ML estimates.

CoRh₃Bi₈ intermetallic [P1] by ML-r2SCAN+rVV10 -> enthalpy of formation -0.10 eV atom⁻¹